Estimated by a model fitted to DFT

Compound  Space group  System  Functional  Remark  ε(0/−) − E_v [eV]
wurtzite GaN  P63mc, No. 186  Y_{Ga}-Mn_{Ga}  surrogate DFT-HSE06  shallow levels aren't counted  1.76